Machine-learning estimates, not calculations

Within estimated HSE06, Lu occupying one Hf site directly beside Al occupying one Hf site in monoclinic HfO2 (remark: shallow levels aren't counted) is found to have a 0/-2 level relative to the VBM of 1.43 eV.
W substituting for Si directly beside the Cl interstitial in Si-I was studied in ML-estimated HSE06 (remark: shallow levels aren't counted), where its transition level above valence band (+2/+1) equals 0.03 eV.